Surrogate-model predictions

Within ML-r2SCAN+rVV10, orthorhombic Sb₂S₃(101) grown on SiC(110) [F4̄3m] is found to have an interface separation energy of 0.95 J m⁻².
Pt(001) on LiAlO2(100) (γ-LiAlO2 structure) was studied in ML-r2SCAN+rVV10 (remark: this method failed a lab check: a work of adhesion's change between two substrates), where its work of interfacial separation per unit area equals 0.69 J m⁻².
orthorhombic VB(010) grown on cubic PbS(110) was studied in ML-r2SCAN+rVV10 (remark: this method failed a lab check: work of separation), where its interface separation energy equals 2.15 J m⁻².
Within ML-r2SCAN+rVV10, AuCu3-type TmIn₃(110) grown on hexagonal VP(101̄0) is found to have an interface separation energy of 1.91 J m⁻².
cubic AgBr(100) grown on tetragonal Th₂N₂Te(101) was studied in ML-r2SCAN+rVV10, where its interface separation energy equals 1.08 J m⁻².
Td-WTe₂(001) grown on cubic PtAl(110) was studied in ML-r2SCAN+rVV10, where its interface separation energy equals 0.93 J m⁻².
antiperovskite Na₃OCl(110) grown on cubic ScAuSn(100) was studied in ML-r2SCAN+rVV10, where its interface separation energy equals 0.82 J m⁻².
Within ML-r2SCAN+rVV10, cubic BaF₂(111) grown on chalcopyrite CuBS₂(103) is found to have an interface separation energy of 0.41 J m⁻².
tetragonal V₈N(110) grown on cubic LuNiSb(110) was studied in ML-r2SCAN+rVV10 (remark: this method failed a lab check: work of separation), where its interface separation energy equals 2.95 J m⁻².
fcc Pt(110) grown on monoclinic In₂Ge₂O₇(010) was studied in ML-r2SCAN+rVV10 (remark: this method failed a lab check: work of separation), where its interface separation energy equals 1.7 J m⁻².
bcc Li(110) grown on orthorhombic NbB(111) was studied in ML-r2SCAN+rVV10, where its interface separation energy equals 2.22 J m⁻².
Within ML-r2SCAN+rVV10, hexagonal YGa₂(112̄0) grown on rhombohedral RbNdS₂(0001) (remark: this method failed a lab check: work of separation) is found to have an interface separation energy of 0.48 J m⁻².
Within ML-r2SCAN+rVV10, fcc Pt(100) grown on palmierite-type Ba₃V₂O₈(011̄5) (remark: this method failed a lab check: work of separation) is found to have an interface separation energy of 1.16 J m⁻².
Within ML-r2SCAN+rVV10, cubic ZrMo₂(110) grown on orthorhombic Ca₃SiO(100) (remark: this method failed a lab check: work of separation) is found to have an interface separation energy of 1.66 J m⁻².
cubic LuS(100) grown on fcc Rh(100) was studied in ML-r2SCAN+rVV10, where its interface separation energy equals 3.46 J m⁻².
Sb(0001) on C-ended Ti3AlC(001) (antiperovskite structure) was studied in ML-r2SCAN+rVV10 (remark: this method has passed no lab check, and failed one on pairs that react), where its work of interfacial separation per unit area equals 1.2 J m⁻².
Within ML-r2SCAN+rVV10, tetragonal Ga₂AsP(100) [zincblende (110)] grown on orthorhombic La₃TaO₇(001) is found to have an interface separation energy of 1.33 J m⁻².
Within ML-r2SCAN+rVV10, η′-Cu₆Sn₅(110) grown on fcc Th(100) is found to have an interface separation energy of 2.73 J m⁻².
tetragonal TiAl₃(101) grown on rhombohedral Fe₂O₃(011̄2) was studied in ML-r2SCAN+rVV10 (remark: this method failed a lab check: work of separation), where its interface separation energy equals 3.03 J m⁻².
Within ML-r2SCAN+rVV10, P63/mmc TaS2(0001) on P6/mmm TiB2(0001) is found to have an interface separation energy of 3.57 J m⁻².
Within ML-r2SCAN+rVV10, tetragonal CoPt(001) grown on cubic TbHg(110) is found to have an interface separation energy of 3.74 J m⁻².
hexagonal MnAs(101̄0) grown on tetragonal TiAl(101) was studied in ML-r2SCAN+rVV10, where its interface separation energy equals 2.29 J m⁻².
Within ML-r2SCAN+rVV10, B2 HoRh(100) grown on monoclinic NbAs₂(101̄) is found to have an interface separation energy of 3.08 J m⁻².
Within ML-r2SCAN+rVV10, cubic LuRh₂(100) grown on spinel ZnCr₂O₄(100) (remark: this method failed a lab check: work of separation) is found to have an interface separation energy of 3.32 J m⁻².